According to ML-r²SCAN+rVV10, InAuS2 (space group Cmme, No. 67) has a distance to the next conduction band of 0.53 eV.
At the ML-r2SCAN level, TiMg5Si2Se6O3 (space group C2/c, No. 15) shows a distance to the next conduction band of 0.21 eV.
According to ML-r2SCAN, BaZn3Cd3Se8 (space group P31m) has a distance to the next conduction band of 0.47 eV.
According to ML-r²SCAN+rVV10, MgIn2Se4 (space group I-42m) has a distance to the next conduction band of 1.62 eV.